# Surrogate-model predictions for real and hypothetical materials (not simulated directly)

| Crystal | Symmetry | Case | Functional | Remark | Result |
|---|---|---|---|---|---|
| Na3Mg2NpS6 | C2/m | - | ML-DFT-r2SCAN | without LO-TO splitting | highest zone-center phonon 337 cm-1 |
| I4/m Ba2CaWO6(112) on F-43m NbRuSb(110) | - | - | ML-r2SCAN+rVV10 with HSE06 band edges | - | valence offset (film less substrate) -3.43 eV |
| NiRhSi2 | P4mm | (2 0 1) facet | ML-DFT-r2SCAN | - | work function 4.80 eV |
| La14MgPbSe12O12 | P-6 | - | ML-HSEsol | - | estimated band gap 1.27 eV |
| BiMnSbSe2S2 | P21 | - | ML-r2SCAN+rVV10 | - | formation energy -0.55 eV/atom |
| VCd2Sb3Br3 | R-3m | - | ML-r2SCAN+D4 | - | shear modulus 10.5 GPa |
| La3Cu3Bi4 | I-43d | P_Bi center | ML-r2SCAN+rVV10 with HSE06 band edges | further charges may be stable | transition level above valence band (+1/0) 0.03 eV |
| In0.34W0.25Ga0.21Zn0.2O1.775 glass | - | - | ML-r2SCAN+rVV10 | a learned potential made the glass | density 6.32 g/cm³ |
| CaFePtP2 | P4/nmm | - | ML-DFT-r2SCAN | - | formation energy -0.85 eV/atom |
| amorphous Ba16.2Nb15.4La3.7Si1.5O63.2 | - | - | ML-r2SCAN+rVV10 | a learned potential made the glass | density 5.02 g/cm³ |
| ScHf2Co2 | Pbca | - | ML-DFT-r2SCAN | - | plasma frequency 2.13 eV |
| 4H-SiC with an amorphous Sc0.7Ta0.3O1.8 overlayer | - | - | ML-r2SCAN with hybrid band edges | a learned potential made the glass; this method failed a lab check | electron barrier 0.48 eV |
| BaCa2Zn4In2 | C2/m | - | ML-DFT-r2SCAN | - | plasma frequency 3.47 eV |
| NbSn2/InGaP2 (001) stack | - | - | ML-DFT-r2SCAN | - | interface energy 0.72 J/m² |
| V12Rh57Ir3B | Cm | - | ML-DFT-r2SCAN | - | plasma frequency 3.86 eV |
| MnMo2O7 | Pccn | (0 1 1) facet | ML-RPBE | - | adsorption energy of H by RPBE 0.19 eV |
| Al2SiO5 (101) with a gold (111) overlayer | - | - | ML-r2SCAN+rVV10 with HSE06 band edges | - | electron barrier 3.43 eV |
| BaPt4P12 | Im-3 | P and Pt on each other's sites, charge: 0 | ML-DFT-r2SCAN | - | energy to exchange two nearby atoms 2.11 eV |
| ordered Hf0.25Zr0.75Zn2 | P3m1 | - | ML-DFT-r2SCAN | - | estimated band gap 0.00 eV |
| KUSiO5(OH) | P21 | Co_H center | ML-DFT-HSE06 | further charges may be stable | transition level above valence band (+1/0) 2.01 eV |
| amorphous Si0.455C0.545:H (34 at.% H, density 2.089 g/cm³) | - | - | ML-r2SCAN+rVV10 | a learned potential made the glass | formation energy 0.02 eV/atom |
| CoGe | C2/m | - | ML-DFT-r2SCAN | - | resistivity at 300 K 17.3 μΩ cm |
| ScCoP | Pnma | (1 1 0) facet | ML-DFT-r2SCAN | - | surface energy 1.82 J/m2 |
| AlAsP (93.75% P)/ZnSeTe (31.25% Te) heterojunction on a (001) GaAs substrate | - | - | ML-HSE06 with spin–orbit coupling | this method failed a lab check | electron barrier from the first layer into the second 0.42 eV |
| Rb3PS4 | Pnma | - | ML-DFT-HSE06 | - | electronic permittivity 3.30 |
| Ba2NbSnMoN4 | P1 | - | ML-DFT-r2SCAN | - | formation energy -0.93 eV/atom |
| V2OF8 | P-1 | (1 0 0) facet, from the bulk band edges | ML-r2SCAN+U+rVV10 | - | ionization potential 10.32 eV |
| Pm-3m ScPt3 (100)/P-3m1 Li2CeN2 (0001) Schottky contact | - | - | ML-r2SCAN+rVV10 with HSE06 band edges | this method failed a lab check | electron barrier 1.10 eV |
| Na3NiBi5Se6S4 | R-3m | - | ML-r2SCAN+rVV10 | - | electron effective mass 0.58 m_e |
| Mg2Au/diamond (111) stack | - | - | ML-DFT-r2SCAN | - | interface energy 3.44 J/m² |
| Hg2Cd7O9 | P2 | - | ML-DFT-r2SCAN | - | shear modulus 18.7 GPa |
| Se8CuMg15Ga7SnS32 | P1 | - | ML-HSEsol | - | estimated band gap 1.92 eV |